Machine-learning estimates, not calculations

## HfO2 (Pca21), Lu on Hf's site next to a vacancy of O
surrogate HSE06 results
remark: shallow levels aren't counted
transition level ε(+2/+1) measured from the VBM: 0.35 eV

## hexagonal lanthanum oxide (P-3m1), defect pair of In at the La position and N at the O position
surrogate HSE06 results
remark: shallow levels aren't counted
transition level ε(+5/+4) measured from the VBM: 1.24 eV

## bixbyite yttrium oxide, defect pair of P at the Y position and the F interstitial
ML-estimated HSE06 results
remark: shallow levels aren't counted
transition level ε(+2/+1) measured from the VBM: 0.59 eV

## anatase (titanium dioxide), defect pair of the Be interstitial and the vanadium interstitial
estimated HSE06 results
remark: shallow levels aren't counted
transition level ε(+4/+3) measured from the VBM: 2.88 eV

## monoclinic zirconia, defect pair of In at the Zr position and Mg at the Zr position
surrogate HSE06 results
remark: shallow levels aren't counted
transition level ε(0/-1) measured from the VBM: 1.01 eV

## α-quartz SiO2 (P3221), Ba on Si's site next to Zr on Si's site
surrogate HSE06 results
remark: shallow levels aren't counted
transition level ε(-1/-2) measured from the VBM: 3.63 eV

## monoclinic gallium oxide, defect pair of Mo at the Ga position and a missing Ga atom
ML-estimated HSE06 results
remark: shallow levels aren't counted
transition level ε(-1/-2) measured from the VBM: 2.91 eV

## silicon, defect pair of a substitutional Pd impurity and interstitial Si
surrogate HSE06 results
remark: shallow levels aren't counted
transition level ε(+2/+1) measured from the VBM: 0.15 eV

## gallium nitride, defect pair of C at the Ga position and Ca at the Ga position
surrogate HSE06 results
remark: shallow levels aren't counted
transition level ε(+1/0) measured from the VBM: 0.83 eV

## ordered Hf0.5Zr0.5O2 (Pc), defect pair of Ca at the Hf position and Sc at the Hf position, atomically ordered alloy
estimated HSE06 results
remark: shallow levels aren't counted
transition level ε(0/-1) measured from the VBM: 0.97 eV

## θ-alumina, defect pair of Ba at the Al position and Ge at the Al position
ML-estimated HSE06 results
remark: shallow levels aren't counted
transition level ε(+2/+1) measured from the VBM: 0.67 eV

## zinc-blende silicon carbide, defect pair of Ge at the Si position and Mg at the Si position
ML-predicted HSE06 results
remark: shallow levels aren't counted
transition level ε(-1/-2) measured from the VBM: 1.13 eV

## zinc-blende ZnS (F-43m), defect pair of Lu at the Zn position and Sb at the Zn position
ML-HSE06 results
remark: shallow levels aren't counted
transition level ε(+2/+1) measured from the VBM: 1.99 eV

## HfSiO4 (I41/amd), Sn on Si's site next to interstitial Cu
ML-HSE06 results
remark: shallow levels aren't counted
transition level ε(+2/+1) measured from the VBM: 2.23 eV

## aluminum nitride, defect pair of As at the N position and Hf at the Al position
estimated HSE06 results
remark: shallow levels aren't counted
transition level ε(+4/+3) measured from the VBM: 0.14 eV

## zinc oxide, defect pair of Li at the Zn position and the Cu interstitial
surrogate HSE06 results
remark: shallow levels aren't counted
transition level ε(+1/0) measured from the VBM: 1.67 eV

## h-BN (P63/mmc), interstitial H next to interstitial Ni
ML-estimated HSE06 results
remark: shallow levels aren't counted
transition level ε(0/-1) measured from the VBM: 4.13 eV

## molybdenite (molybdenum disulfide) (P63/mmc), defect pair of Cl at the S position and Ni at the Mo position
estimated HSE06 results
remark: shallow levels aren't counted
transition level ε(-1/-2) measured from the VBM: 1.03 eV

## Si2N2O (Cmc21), N on O's site next to Ti on Si's site
estimated HSE06 results
remark: shallow levels aren't counted
transition level ε(0/-1) measured from the VBM: 2.02 eV

## beta-silicon nitride, defect pair of Na at the Si position and the Li interstitial
surrogate HSE06 results
remark: shallow levels aren't counted
transition level ε(-1/-2) measured from the VBM: 1.87 eV

## zinc-blende GaP (F-43m), Li on Ga's site next to Nb on Ga's site
estimated HSE06 results
remark: shallow levels aren't counted
transition level ε(-1/-2) measured from the VBM: 1.83 eV

## α-quartz germanium dioxide, defect pair of Se at the O position and Si at the O position
ML-predicted HSE06 results
remark: shallow levels aren't counted
transition level ε(+4/+2) measured from the VBM: 1.23 eV

## zinc-blende Si0.5Ge0.5, defect pair of Nb at the Ge position and Sb at the Si position, atomically ordered alloy
surrogate HSE06 results
remark: shallow levels aren't counted
transition level ε(+2/+1) measured from the VBM: 0.33 eV

## IGZO (P2/m), defect pair of Nb at the Zn position and P at the Zn position, atomically ordered alloy
ML-predicted HSE06 results
remark: shallow levels aren't counted
transition level ε(+6/+4) measured from the VBM: 1.63 eV

## rhombohedral lanthanum aluminate, defect pair of Fe at the La position and Mg at the Al position
estimated HSE06 results
remark: shallow levels aren't counted
transition level ε(-1/-2) measured from the VBM: 2.84 eV

## 2H-WSe2 (P63/mmc), Mg on W's site next to Mo on W's site
estimated HSE06 results
remark: shallow levels aren't counted
transition level ε(0/-1) measured from the VBM: 0.4 eV

## indium phosphide, defect pair of As at the In position and Mn at the In position
estimated HSE06 results
remark: shallow levels aren't counted
transition level ε(+2/+1) measured from the VBM: 0.01 eV

## bixbyite In2O3 (Ia-3), Be on In's site next to a vacancy of In
ML-estimated HSE06 results
remark: shallow levels aren't counted
transition level ε(+2/+1) measured from the VBM: 0.58 eV

## magnesium oxide, defect pair of Na at the Mg position and the F interstitial
estimated HSE06 results
remark: shallow levels aren't counted
transition level ε(0/-1) measured from the VBM: 1.23 eV